A fitted model's guesses for known or invented materials (not first-principles results):

ML-r²SCAN run on ordered Mn₃Ga₀.₅Al₀.₅ (space group P4/mmm) finished: elastic constant (C11) = 139 GPa
ML-r²SCAN run on Ca₃Au₄In₂Ga₂ (space group P3̄m1) finished: elastic constant (C11) = 106 GPa
ML-r²SCAN run on BaPtSi₂ (space group Pmmn) finished: elastic constant (C11) = 157 GPa
ML-r²SCAN run on Be₁₂Co₉HgRu₃Pb₄ (space group Cmmm) finished: elastic constant (C11) = 224 GPa
ML-r²SCAN run on MnV₄Zn₂In₃Fe (space group P2₁) finished: elastic constant (C11) = 162 GPa
ML-r²SCAN run on Ti2Zr9In (space group P4/mmm) finished: elastic constant (C11) = 135 GPa
ML-r2SCAN+rVV10 run on Ba₂BiSbTe₅ (space group Cmc2₁) finished: elastic constant (C11) = 58 GPa
ML-r²SCAN run on DyGaGe (space group P6₃/mmc) finished: elastic constant (C11) = 155 GPa
ML-r²SCAN run on Sc₂O(CN₂)₂ (space group C2/c) finished: elastic constant (C11) = 218 GPa
ML-r²SCAN run on YZr5Zn6 (space group Immm) finished: elastic constant (C11) = 157 GPa
ML-r²SCAN run on Nb₆SbMo₆W₃C₂ (space group P1) finished: elastic constant (C11) = 403 GPa
ML-r²SCAN run on CdHfN₂ (space group I4₁/amd) finished: elastic constant (C11) = 350 GPa
ML-r2SCAN and HSE06 run on Al₂HgTe₂Se₂ (space group P1̄) finished: elastic constant (C11) = 51 GPa
ML-r²SCAN run on NbSi₂P₄ (space group P6₃/mmc) finished: elastic constant (C11) = 187 GPa
ML-r²SCAN run on Ba₆ScAl₉Zn₃ (space group I4/mmm) finished: elastic constant (C11) = 67 GPa
ML-r²SCAN run on CeIrGa (space group Pnma) finished: elastic constant (C11) = 151 GPa
ML-r²SCAN run on Nb4Mn3Ir (space group Pmmm) finished: elastic constant (C11) = 353 GPa
ML-r²SCAN run on MgMo5C6 (space group C2/m) finished: elastic constant (C11) = 536 GPa
ML-r²SCAN run on BaSr₃In₂Ge₅C (space group I4̄) finished: elastic constant (C11) = 88 GPa
ML-r2SCAN+rVV10 run on Ba4Te3S (space group Cmmm) finished: elastic constant (C11) = 65 GPa
ML-r²SCAN run on Mg4P6N12S (space group I-43m) finished: elastic constant (C11) = 249 GPa
ML-r²SCAN run on ScNbAl₄Sb₆Pd₅ (space group C222) finished: elastic constant (C11) = 167 GPa
ML-r²SCAN run on MgPd₆Cu (space group Fm3̄m) finished: elastic constant (C11) = 190 GPa
ML-r²SCAN run on La₂RhAu₃Ga₄ (space group P4̄m2) finished: elastic constant (C11) = 152 GPa